{"compound": "C14H14NiN10", "space_group": "P21/c", "method": "ML-r2SCAN+rVV10", "log moment slope with log volume": -0.02}